Estimates, from a fitted model

Columns: ML-estimated c lattice parameter [Angstrom]; ML-estimated thermal expansion coefficient [10⁻⁶/K]; ML-estimated volume per atom [Å³]; ML-estimated Debye temperature θ_D [K]; ML-estimated highest optical phonon frequency [cm^-1]
tetragonal NiBaSe2 [P4/nmm] is 8.1 17.4 24.4 238 243
rhombohedral Ga2GdO4 [R-3m] is 12.9 7.8 12.11 470 724
hexagonal LaPtAs0.9P0.1 [P63mc] is 9.7 12.4 22.1 236 235
hexagonal Mo3TiRb2O9 [P63/m] is 8.0 11.3 14.20 394 819
tetragonal Ni4EuCsAs4 [P4/mmm] is 13.2 20.3 20.2 198 282
tetragonal HfSiNb [I4/mmm] is 7.8 7.6 17.45 372 390
tetragonal Sr2Ge3 [P4/mbm] is 6.1 16.8 26.3 267 223
tetragonal CeOSbS2 [P4/nmm] is 13.5 14.8 21.3 258 466
LaO2 [I4/mmm] is 8.1 13.8 14.88 416 693
trigonal AgMgNdAs2 [P-3m1] is 6.4 13.2 22.7 276 253
tetragonal SrTi0.99Zr0.01N2 [P4/nmm] is 7.6 10.8 14.52 446 820
hexagonal KGe2.4Si0.6TaO9 [P-6c2] is 10.8 4.2 14.98 393 1056
trigonal Cu2GeS2 [P-3m1] is 9.4 12.9 17.14 291 370
trigonal TbCu3O6H6F3 [P-3m1] is 5.9 12.0 9.71 409 2581
hexagonal Mg3Ir0.87Rh0.13 [P63/mmc] is 8.4 14.3 18.57 299 329
hexagonal Ti2Ta3S6 [P63/mcm] is 8.1 10.3 16.83 351 415